Machine-learning estimates, not calculations

crystal	functional	remark	result
Co<sub>2</sub>AlSi<sub>2</sub>(0001) [P-3m1] on a KLaTe<sub>2</sub>(0001) [R-3m] substrate	surrogate r²SCAN+rVV10	this method failed a lab check: work of separation	work of separation per unit area 0.4 J m-2
Pb(001) on Re-ended ReB2(0001) (rhenium diboride structure)	surrogate r²SCAN+rVV10	this method has passed no lab check, and failed one on pairs that react	interface separation energy 2.4 J m-2
TbHg(100) [Pm-3m] on a ScNiSb(100) [F-43m] substrate	surrogate r²SCAN+rVV10	this method failed a lab check: work of separation	work of separation per unit area 2.3 J m-2
V(100) [Im-3m] on a Mo<sub>5</sub>Si<sub>3</sub>(110) [I4/mcm] substrate	surrogate r²SCAN+rVV10	-	work of separation per unit area 4.4 J m-2
Tl(0001)–CaF<sub>2</sub>(111) interface	surrogate r²SCAN+rVV10	this method failed a lab check: a work of adhesion's change between two substrates	interface separation energy 0.3 J m-2
PtSi(011) [Pnma] on a Ge<sub>2</sub>ON<sub>2</sub>(100) [Cmc2<sub>1</sub>] substrate	surrogate r²SCAN+rVV10	this method failed a lab check: work of separation	work of separation per unit area 2.6 J m-2
Pd<sub>3</sub>B(110) [Pnma] on a Ni<sub>3</sub>Se<sub>2</sub>(10-11) [R32] substrate	surrogate r²SCAN+rVV10	-	work of separation per unit area 1.9 J m-2
Hf(0001) on ZrSi(210) (FeB structure)	surrogate r²SCAN+rVV10	this method has passed no lab check, and failed one on pairs that react	interface separation energy 3.7 J m-2
YMg(100) [Pm-3m] on a HfIr<sub>3</sub>(100) [Pm-3m] substrate	surrogate r²SCAN+rVV10	-	work of separation per unit area 4.9 J m-2
TaP(103) [I4<sub>1</sub>md] on a MoSe<sub>2</sub>(0001) [P6<sub>3</sub>/mmc] substrate	surrogate r²SCAN+rVV10	this method failed a lab check: work of separation	work of separation per unit area 0.4 J m-2
NaMgF<sub>3</sub>(010) [Pnma] on a LaAlO<sub>3</sub>(100) [Pm-3m] substrate	surrogate r²SCAN+rVV10	-	work of separation per unit area 1.9 J m-2
Cmcm Sr2Ta2O7(010) on Pnma CaZrO3(010)	surrogate r²SCAN+rVV10	-	work of separation per unit area 1.3 J m-2
LaPb<sub>3</sub>(111) [Pm-3m] on a MoSe<sub>2</sub>(0001) [P6<sub>3</sub>/mmc] substrate	surrogate r²SCAN+rVV10	this method failed a lab check: work of separation	work of separation per unit area 0.4 J m-2
Mo<sub>5</sub>Si<sub>3</sub>(101) [I4/mcm] on a NbSb<sub>2</sub>(10-1) [C2/m] substrate	surrogate r²SCAN+rVV10	-	work of separation per unit area 2.3 J m-2
Cr<sub>5</sub>B<sub>3</sub>(112) [I4/mcm] on an YH<sub>2</sub>(111) [Fm-3m] substrate	surrogate r²SCAN+rVV10	-	work of separation per unit area 2.7 J m-2
Ti<sub>2</sub>O<sub>3</sub>(0001) [R-3c] on a Ga<sub>2</sub>O<sub>3</sub>(0001) [R-3c] substrate	surrogate r²SCAN+rVV10	this method failed a lab check: work of separation	work of separation per unit area 3.4 J m-2
P-6m2 WN(10-12) on P63/mmc CuS(0001)	surrogate r²SCAN+rVV10	-	work of separation per unit area 3.2 J m-2
TiSi<sub>2</sub>(001) [Fddd] on a FePt(101) [P4/mmm] substrate	surrogate r²SCAN+rVV10	-	work of separation per unit area 4.2 J m-2
R-3m PdCoO2(0001) on Pm-3n Mo3Si(100)	surrogate r²SCAN+rVV10	-	work of separation per unit area 5.4 J m-2
TaMoN(001) [P4/nmm] on a C(111) [Fd-3m] substrate	surrogate r²SCAN+rVV10	this method failed a lab check: work of separation	work of separation per unit area 3.7 J m-2
ZrSi(111) [Cmcm] on a NbSi<sub>2</sub>(0001) [P6<sub>2</sub>22] substrate	surrogate r²SCAN+rVV10	-	work of separation per unit area 3.2 J m-2
Ti<sub>2</sub>AlN(0001) [P6<sub>3</sub>/mmc] on a SnSe<sub>2</sub>(0001) [P-3m1] substrate	surrogate r²SCAN+rVV10	this method failed a lab check: work of separation	work of separation per unit area 4 J m-2
PtCoO<sub>2</sub>(0001) [R-3m] on a Ru<sub>2</sub>Si(010) [Pnma] substrate	surrogate r²SCAN+rVV10	-	work of separation per unit area 5.7 J m-2
RuAs<sub>2</sub>(001) [Pnnm] on a CaTa<sub>4</sub>O<sub>11</sub>(11-20) [P6<sub>3</sub>22] substrate	surrogate r²SCAN+rVV10	-	work of separation per unit area 1.2 J m-2